Neural-network predictions for possibly hypothetical materials (not simulated directly)

Crystal & Symmetry & Method & Estimated bandgap [eV] \\
\hline
Co3Zn & Fm-3m & ML-r²SCAN & 0.00 \\